Estimates, from a fitted model

# ML-estimated bulk modulus [gigapascals]; ML-estimated nanoindentation hardness [GPa]
MnGd₂CoS₆ (P2₁/c, monoclinic): 71, 3.4
Fe₃NNb₃: 241, 13
Yb₂Ag₃S₃BrCl₂: 46.4, 1.3
Be₃P₄O₁₃: 60, 7.6
Ba₂TmTaO₆: 157, 9
CeGeO4: 171, 9
Sn₂SSe: 36.6, 0.67
K₀.₇Cs₀.₃I: 11.4, 0.12
Ca₀.₉₂Fe₀.₀₈Se (Fm3̄m, cubic): 53, 2.3
CeSiS4: 52, 3.0
Fe₁.₀₅Se₀.₀₃Te₀.₉₇: 33.9, 1.9
Sb₃S₄: 25.5, 0.8
Be₁₇Ni₂: 123, 10
CoNiPt (Fm3̄m, cubic): 215, 1.8
Cs₃TiAl₁₂In₃O₂₆: 111, 8
PtGa3: 116, 4.5
Li0.8Au0.2: 30.6, 0.71
B₂Co₂GeLa: 147, 11
In₇Ge₃: 47.5, 1.6
Na₂B₃: 57, 7.2
Be₂Ni₃O₅: 188, 8
MnPtIn₂: 105, 2.5
Na₃NbTe₄: 15.5, 0.9
EuC2.5N7.5: 42.6, 4.3